Learned estimates of DFT results for real and hypothetical materials

[ML-r²SCAN] Ag3Sb on InGaP2(001): specific interface energy γ_i = 0.5 J m⁻²
[ML-r²SCAN] Sc5B4C6 in Cmmm, (111) surface: work function = 3.4 eV
[ML-r²SCAN with HSE06 band edges] CuZn2InS4 in I-42m, Fe atom occupying a Zn lattice site (remark: further charges may be stable): E(0/-1) - E_VBM = 2.2 eV
[ML-r²SCAN+U+rVV10] Rb2GaFeCl8 in Fdd2: formation enthalpy = -1.6 eV per atom